Surrogate-model predictions

Crystal & Theory & Remark & Result \\
\hline
HfO$_{2}$(010) [Pbca]/anti-PbCl2-type Cs$_{2}$S(100) interface & estimated r²SCAN+rVV10 & - & work of interfacial separation 0.58 J/m2 \\
orthorhombic BaZnF$_{4}$(010)/orthorhombic TlI(010) interface & estimated r²SCAN+rVV10 & - & work of interfacial separation 0.28 J/m2 \\
cubic AgCl(100)/cubic PrN(100) interface & estimated r²SCAN+rVV10 & - & work of interfacial separation 0.76 J/m2 \\
interface between La(111) and TaN(10−10) (tungsten carbide structure) & estimated r²SCAN+rVV10 & this method has passed no lab check, and failed one on pairs that react & work of separation (WoS) 2.71 J/m2 \\
orthorhombic Pd$_{7}$Se$_{4}$(110)/hexagonal Mg(0001) interface & estimated r²SCAN+rVV10 & - & work of interfacial separation 2.54 J/m2 \\
rock-salt HoAs(100)/rhombohedral Zr$_{3}$O(0001) interface & estimated r²SCAN+rVV10 & - & work of interfacial separation 2.56 J/m2 \\
rhombohedral Bi$_{3}$Se$_{4}$(0001)/tetragonal CuAl$_{2}$(101) interface & estimated r²SCAN+rVV10 & - & work of interfacial separation 0.98 J/m2 \\
tetragonal ZrH$_{2}$(101)/L12 ThRh$_{3}$(100) interface & estimated r²SCAN+rVV10 & - & work of interfacial separation 4.09 J/m2 \\
interface between CuAu(101) and GeO$_{2}$(0001) (quartz structure) & estimated r²SCAN+rVV10 & this method failed a lab check: a work of adhesion's change between two substrates & work of separation (WoS) 0.54 J/m2 \\
cubic TmAu(111)/rock-salt TbN(100) interface & estimated r²SCAN+rVV10 & this method failed a lab check: work of separation & work of interfacial separation 1.89 J/m2 \\
kagome CoSn(20-21)/cubic Nb$_{3}$Al$_{2}$C(100) interface & estimated r²SCAN+rVV10 & - & work of interfacial separation 3.17 J/m2 \\
cubic PbSe(111)/trigonal HfSe$_{2}$(0001) interface & estimated r²SCAN+rVV10 & - & work of interfacial separation 0.26 J/m2 \\
rhombohedral Bi$_{3}$Se$_{4}$(0001)/hexagonal ZnS(10-10) [4H polytype] interface & estimated r²SCAN+rVV10 & this method failed a lab check: work of separation & work of interfacial separation 0.24 J/m2 \\
interface between CuAu(101) and V$_{2}$C(111) (ζ-Fe2N type) & estimated r²SCAN+rVV10 & this method has passed no lab check, and failed one on pairs that react & work of separation (WoS) 2.92 J/m2 \\
cubic Ca(111)/tetragonal AlInP$_{2}$(100) [zincblende (110)] interface & estimated r²SCAN+rVV10 & this method failed a lab check: work of separation & work of interfacial separation 1.84 J/m2 \\
Im-3m Na(100) on Fm-3m Rh(111) & estimated r²SCAN+rVV10 & - & work of interfacial separation 1.67 J/m2 \\
cubic V$_{3}$Si(100)/hexagonal WC(10-10) interface & estimated r²SCAN+rVV10 & - & work of interfacial separation 4.97 J/m2 \\
P6/mmm LaGa2(0001) on Fm-3m ScB12(100) & estimated r²SCAN+rVV10 & - & work of interfacial separation 2.99 J/m2 \\
Ce(111) on W-ended WC(0001) (tungsten carbide structure) & estimated r²SCAN+rVV10 & this method has passed no lab check, and failed one on pairs that react & work of separation (WoS) 3.58 J/m2 \\
Cmmm Ta5B6(010) on Pm-3n V3Si(110) & estimated r²SCAN+rVV10 & - & work of interfacial separation 5.64 J/m2 \\
orthorhombic PtGe$_{2}$(110)/tetragonal BaMoO$_{4}$(001) interface & estimated r²SCAN+rVV10 & this method failed a lab check: work of separation & work of interfacial separation 0.44 J/m2 \\
P-6m2 GaSe(0001) on I-42d AgGaS2(110) & estimated r²SCAN+rVV10 & - & work of interfacial separation 0.23 J/m2 \\
AlB2-type ThNi$_{2}$(10-10)/trigonal Ta$_{2}$C(01-11) interface & estimated r²SCAN+rVV10 & - & work of interfacial separation 4.12 J/m2 \\
γ′-Cu$_{3}$Al(100)/orthorhombic Pd$_{2}$B(010) interface & estimated r²SCAN+rVV10 & - & work of interfacial separation 2.71 J/m2 \\